crystal; symmetry; theory; remark; highest phonon wavenumber at q = 0 (without LO–TO splitting) [cm^-1]
K₂GeTeS₂; C2/m, monoclinic; ML-r2SCAN; without LO-TO splitting; 414
Tm5Re2O12; C2/m; ML-r2SCAN; without LO-TO splitting; 800
BaCa₆CdSe₈; C2/m, monoclinic; ML-r²SCAN+rVV10; without LO-TO splitting; 235
Be3CdGa2Se6; P-3m1; ML-r²SCAN+rVV10; without LO-TO splitting; 617
Gd₂AgAuO₄; P6̄m2, hexagonal; ML-r2SCAN; without LO-TO splitting; 664
BSbSe₄; P4̄2₁m, tetragonal; ML-r²SCANh; without LO-TO splitting; 645
Tm₂Co₂InSb; I4̄2d, tetragonal; ML-r2SCAN; without LO-TO splitting; 220
Ca₂CuRh₃O₈; R3m, rhombohedral; ML-r2SCAN; without LO-TO splitting; 618
Sr₂Ni₃F₁₀; C2/m, monoclinic; ML-r²SCAN+U; without LO-TO splitting; 508
LaY3Pb2O10; Cmcm; ML-r²SCAN+rVV10; without LO-TO splitting; 636
LiBa₄Y₂B₈O₁₈ICs₂; P4₂nm, tetragonal; ML-r2SCAN; without LO-TO splitting; 1475
CdGaGe₈SbTe₂S₇; P1̄, triclinic; ML-HSE06; without LO-TO splitting; 369
Ho₂ZnGeO₆; Pca2₁, orthorhombic; ML-HSE06; without LO-TO splitting; 771
PdCu₂Se₄; R3m, rhombohedral; ML-r²SCAN+rVV10; without LO-TO splitting; 261
BaAg₃TeIrF₇; Cmce, orthorhombic; ML-r2SCAN; without LO-TO splitting; 481
SnBaF₆; R3̄, rhombohedral; ML-r²SCAN+U; without LO-TO splitting; 580
SnAs₂; P3̄m1, trigonal; ML-r²SCAN+rVV10; without LO-TO splitting; 204
Sn₄O₃; Pnnm, orthorhombic; ML-r²SCAN+rVV10; without LO-TO splitting; 569
LiLuF₄ (LuLF); P4/nbm, tetragonal; ML-r2SCAN; without LO-TO splitting; 528
La₂MoO₆; P2₁2₁2₁, orthorhombic; ML-r2SCAN; without LO-TO splitting; 829
BeZnGe₂As₄; I4̄, tetragonal; ML-r2SCAN; without LO-TO splitting; 493
BaLa₄Zr₄O₁₅; P3̄c1, trigonal; ML-r2SCAN; without LO-TO splitting; 727
CsMnO₄ (cesium permanganate); Pnma, orthorhombic; ML-r2SCAN; without LO-TO splitting; 1021
MgBe₁₃Te₇S₇; P3, trigonal; ML-r²SCAN+rVV10; without LO-TO splitting; 629